Formula & Space group & Case & Functional & Remark & Result \\
\hline
HfPtC$_2$ (100) & No. 227 & - & ML-DFT (r2SCAN) & - & work function φ 4.31 eV \\
cubic CsBr (110)/monoclinic As$_2$Te$_3$ (001), lattice match 2 & - & - & ML-r2SCAN+rVV10 & this method failed a lab check & work of interfacial separation 0.24 J/m² \\
InHfPd$_2$ (111) & No. 225 & - & ML-RPBE & - & E$_{ad}$ of H using RPBE -0.28 eV \\
In$_2$SrAsP & No. 62 & - & ML-HSE06 with spin-orbit coupling & - & predicted band gap 0.61 eV \\
cubic BP (111)A/cubic InP (110) heterointerface & - & - & ML-r2SCAN+rVV10 with HSE06 band edges & - & valence-band offset (film minus the substrate) 0.26 eV \\
Mg4Sb2WCl2O11 & P-1 & - & ML-DFT (r2SCAN) & - & hole effective mass 5.7 mₑ \\
Tl (0001)/GaPO$_4$ (01$\bar{1}$2) (berlinite structure) stack & - & - & ML-r2SCAN+rVV10 & this method failed a lab check & work of separation (WoS) 0.58 J/m² \\
AlSb$_{0.875}$As$_{0.125}$/Al$_{0.75}$In$_{0.25}$Sb heterojunction on InAs(001) & - & - & ML-HSE06 + SOC & this method failed a lab check & valence-band offset (first layer minus the second layer) -0.28 eV \\
PdGe deposited on F-terminated diamond (110) & - & - & ML-DFT (r2SCAN) & - & interface energy -3.67 J/m² \\
Sr$_2$BF$_7$ & No. 62 & - & ML-r2SCAN+rVV10 & - & effective mass of electrons 0.60 mₑ \\
RuCa$_2$PO$_6$ & No. 14 & - & ML-DFT (r2SCAN) & - & predicted band gap 0.40 eV \\
amorphous Sc91Ti9 oxynitride with 28% N & - & - & ML-DFT (r2SCAN) & a learned potential made the glass & predicted bandgap energy with band tails included 2.69 eV \\
B$_{10}$H$_6$I$_2$ & No. 9 & - & ML-r2SCAN+rVV10 & - & effective mass of electrons 2.30 mₑ \\
CoSi deposited on AlGaN$_2$ (0001) & - & - & ML-DFT (r2SCAN) & - & interface energy 2.00 J/m² \\
Mo(110) on Pd-ended PdCoO2(0001) (delafossite structure) & - & - & ML-r2SCAN+rVV10 & this method failed a lab check & work of separation (WoS) 5.65 J/m² \\
In$_2$B$_3$H$_{30}$C$_{30}$O$_{10}$F$_5$ & No. 143 & - & ML-hybrid DFT (HSE06) & - & predicted band gap 4.30 eV \\
TiGa2 & I41/amd & - & ML-DFT (r2SCAN) & - & predicted band gap 0.00 eV \\
SrTiO$_3$/NaTaO$_3$ heterojunction on SrTiO$_3$(001) & - & - & an ML model of a dielectric-dependent hybrid + SOC & this method failed a lab check & conduction-band offset (second layer minus the first layer) 0.35 eV \\
PKU-5 (Al4B6O15) & - & N on O's site & ML-hybrid DFT (HSE06) & further charges may be stable & transition level ε(1-/0) measured from the VBM 3.24 eV \\
ScYCs$_2$Te$_4$ & No. 10 & - & ML-r2SCAN+rVV10 & - & E$_f$ -1.58 eV per atom \\
MnMg$_2$Ge$_2$O$_7$ (110) & No. 113 & - & ML-DFT (r2SCAN) & - & surface energy 1.06 J/m² \\
Ga$_{0.875}$In$_{0.125}$P/In$_{0.875}$Ga$_{0.125}$As$_{0.25}$P$_{0.75}$ heterojunction on GaP(001) & - & - & ML-HSE06 + SOC & this method failed a lab check & conduction-band offset (second layer minus the first layer) -0.53 eV \\
In$_{0.625}$Al$_{0.1875}$Ga$_{0.1875}$As/GaP heterojunction on GaAs(001) & - & - & ML-HSE06 + SOC & this method failed a lab check & conduction-band offset (second layer minus the first layer) 0.30 eV \\
Cmc21 MoP2(010) on P-6c2 BaTiSi3O9(0001) & - & - & ML-r2SCAN+rVV10 with HSE06 band edges & this method failed a lab check & electron Schottky barrier 1.51 eV \\
amorphous As33Mo31Zn29Zr7 oxide & - & - & ML-r2SCAN+rVV10 & a learned potential made the glass & density 4.85 g/cc \\
BiLaMgSrO$_6$ & No. 7 & - & an ML model of an optimally tuned hybrid with spin-orbit coupling & - & predicted band gap 4.19 eV \\
MoZnTeO$_6$ & No. 18 & - & ML-DFT (r2SCAN) & - & high-frequency dielectric constant ε$_∞$ 4.58 \\
orthorhombic NiB (010) contact on tetragonal BaMoO$_4$ (101) & - & - & ML-r2SCAN+rVV10 with HSE06 band edges & this method failed a lab check & electron Schottky barrier 2.10 eV \\
CdGe$_2$I$_6$ (11$\bar{2}$1) & No. 162 & from the bulk band edges & ML-r2SCAN+rVV10 & - & VBM depth below vacuum 6.00 eV \\
orthorhombic SrSnO$_3$ (010)/orthorhombic GeSe (001) & - & - & ML-r2SCAN+rVV10 & this method failed a lab check & work of interfacial separation 0.88 J/m² \\
ordered Mg$_{0.25}$Hg$_{0.25}$Zn$_{0.5}$Te & No. 121 & neutral Hg vacancy, Hg-rich & ML-DFT (r2SCAN) & - & defect formation enthalpy ΔH$_f$ 2.01 eV \\
Zr2Sb2H & C2/m & (20-1) surface & ML-r2SCAN+rVV10 & - & work function φ 4.20 eV \\